Rough figures, taken from calculations and perturbed at random

Compound & Symmetry & Case & Method & Remark & Result \\
\hline
hafnon (HfSiO4) & - & F in place of one O atom paired with an Y_Hf substitution & approximate HSE06 & - & binding energy (positive if they attract) (F_O(+1) + Y_Hf(0) → F_O–Y_Hf(+1)) 0.45 eV \\
tetragonal SrTiO3 & - & Sr monovacancy and Sc occupying one Ti site side by side & approximate HSE06 & sensitive to the host's soft mode; the perfect host can distort, which the reference lacks & binding energy (positive if they attract) (Sc_Ti(-1) + v_Sr(-2) → Sc_Ti–v_Sr(-3)) 0.1 eV \\
polar orthorhombic HfO2 & - & tantalum replacing a hafnium atom beside a scandium atom occupying a hafnium site & approximate HSE06 & some electrons of Sc_Hf–Ta_Hf(-4) may be the host's own & distance of the -2/-4 level below the conduction band 0.93 eV \\
InGaZnO4 & P2/m & complex of a Hf atom occupying an In site and a vacancy on the O site, an ordered alloy & approximate HSE06 & - & fixed-charge binding energy (q = +1) -0.61 eV \\
β-Si3N4 & - & nearest-neighbor pair of an extra, interstitial H atom and O at a N site & approximate HSE06 & the host may rearrange around O_N–H_i(0) & +2/0 thermodynamic level (from VBM) 1.67 eV \\
Y2O3 & - & C on the O site paired with a O vacancy carrying total charge -2, bixbyite & approximate HSE06 & At the highest saddle the closed shell isn't the lowest electronic state & kinetic barrier to long-range diffusion (in all three dimensions) 2.35 eV \\
BN & - & Cl_int [-1], hexagonal & approximate r2SCAN & - & long-range migration barrier (within the (0 0 1) plane) 0.06 eV \\
fcc Cu & - & F interstitial & approximate r2SCAN & - & hopping barrier for long-range diffusion (in all three dimensions) 0.07 eV \\